Machine-learning estimates, not calculations

orthorhombic Al2TiO5(010) covered by tetragonal Nb3Si2(110) by ML-estimated r2SCAN+rVV10 (remark: this method failed a lab check: work of separation) => work per unit area to separate the interface into two free surfaces 2.4 J/m^2